Estimated by a model fitted to DFT

Crystal & Functional & Remark & Work of separation [J/m²] \\
\hline
hexagonal PtSn(10$\bar{1}$0) covered by tetragonal V$_{3}$B$_{2}$(201) & ML-r2SCAN+rVV10 & - & 2.9 \\
β-Ta$_{2}$N(10$\bar{1}$0) covered by hexagonal Nb$_{3}$S$_{4}$(10$\bar{1}$0) & ML-r2SCAN+rVV10 & - & 2.1 \\
hexagonal Zr$_{5}$Si$_{3}$(10$\bar{1}$0) covered by tetragonal V$_{3}$B$_{2}$(201) & ML-r2SCAN+rVV10 & - & 4.6 \\
tetragonal Ca$_{4}$As$_{2}$O(103) covered by cubic LaNi$_{2}$(111) & ML-r2SCAN+rVV10 & this method failed a lab check: work of separation & 1.6 \\
fcc Au(110) covered by cubic CoSi(110) & ML-r2SCAN+rVV10 & - & 2.6 \\
C2/m Ni3Sn4(100) on P-62m Pt2Ge(10-10) & ML-r2SCAN+rVV10 & - & 2.9 \\
cubic PbSe(100) covered by tetragonal HfO$_{2}$(001) & ML-r2SCAN+rVV10 & - & 0.5 \\
cubic BAs(100) covered by cubic LaTe(100) & ML-r2SCAN+rVV10 & this method failed a lab check: work of separation & 1.7 \\
tetragonal KInTe$_{2}$(110) covered by bcc Na(110) & ML-r2SCAN+rVV10 & this method failed a lab check: work of separation & 0.9 \\
orthorhombic Ca$_{2}$SnO$_{4}$(010) covered by tetragonal Sn(100) & ML-r2SCAN+rVV10 & this method failed a lab check: work of separation & 1.3 \\
rhombohedral Cs$_{2}$O(0001) covered by hexagonal AlN(11$\bar{2}$0) & ML-r2SCAN+rVV10 & - & 0.4 \\
tetragonal CuMnAs(100) covered by hexagonal Mo$_{2}$GaC(0001) & ML-r2SCAN+rVV10 & - & 3.8 \\
orthorhombic Cu$_{3}$Ge(001) covered by α-Pt$_{2}$Si(101) & ML-r2SCAN+rVV10 & - & 2.3 \\
cubic KBr(110) covered by orthorhombic Ag$_{3}$Sn(100) & ML-r2SCAN+rVV10 & this method failed a lab check: work of separation & 0.3 \\
orthorhombic BaGeO$_{3}$(001) covered by monoclinic Ga$_{2}$O$_{3}$(100) & ML-r2SCAN+rVV10 & - & 1.1 \\
hexagonal NiAs(10$\bar{1}$1) covered by cubic FeNi$_{3}$(100) & ML-r2SCAN+rVV10 & - & 3.7 \\
marcasite-type NiSb$_{2}$(110) covered by tetragonal TaP(001) & ML-r2SCAN+rVV10 & - & 3.6 \\
hexagonal Li$_{3}$As(10$\bar{1}$1) covered by orthorhombic W$_{2}$C(010) & ML-r2SCAN+rVV10 & this method failed a lab check: work of separation & 2.1 \\
hexagonal CdSe(11$\bar{2}$0) covered by TiSi$_{2}$(021) [Cmcm] & ML-r2SCAN+rVV10 & this method failed a lab check: work of separation & 0.8 \\
cubic Cs$_{2}$TeCl$_{6}$(110) covered by cubic PbS(110) & ML-r2SCAN+rVV10 & - & 0.3 \\
hexagonal Ta$_{3}$AlC$_{2}$(0001) covered by D022 NbGa$_{3}$(001) & ML-r2SCAN+rVV10 & - & 4.6 \\
tetragonal CdZnTe$_{2}$(001) [zincblende (100)] covered by hexagonal NbN(10$\bar{1}$0) & ML-r2SCAN+rVV10 & this method failed a lab check: work of separation & 0.5 \\
B2 HoRh(100) covered by rhombohedral Ni$_{3}$Se$_{2}$(01$\bar{1}$2) & ML-r2SCAN+rVV10 & - & 2.9 \\
C2/m NbAs2(20-1) on P-3m1 BaMg2As2(10-11) & ML-r2SCAN+rVV10 & this method failed a lab check: work of separation & 0.8 \\